Properties predicted by machine learning for possibly hypothetical materials (not first-principles results):

ML-r2SCANh, of the electrons alone, at long wavelengths run on La6MoO12 (R-3) finished: birefringence = 0.043